orthorhombic La<sub>2</sub>TiO<sub>5</sub>(001)/tetragonal InGaP<sub>2</sub>(100) [zincblende (110)] heterojunction; ML-r2SCAN+rVV10 with HSE06 band edges; valence band offset (La<sub>2</sub>TiO<sub>5</sub> relative to InGaP<sub>2</sub>) -2.62 eV
cubic NaCl(100)/monoclinic BaBiO<sub>3</sub>(111) heterojunction; ML-r2SCAN+rVV10 with HSE06 band edges; valence band offset (NaCl relative to BaBiO<sub>3</sub>) -2.69 eV
Pnma BeAl2O4(101) on R-3m SnSb2Te4(0001); ML-r2SCAN+rVV10 with HSE06 band edges; valence band offset (BeAl<sub>2</sub>O<sub>4</sub> relative to SnSb<sub>2</sub>Te<sub>4</sub>) -3.24 eV
R-3c Ga2O3(0001) on Pm-3m CsBr(110), fit 2; ML-r2SCAN+rVV10 with HSE06 band edges; valence band offset (Ga<sub>2</sub>O<sub>3</sub> relative to CsBr) -0.73 eV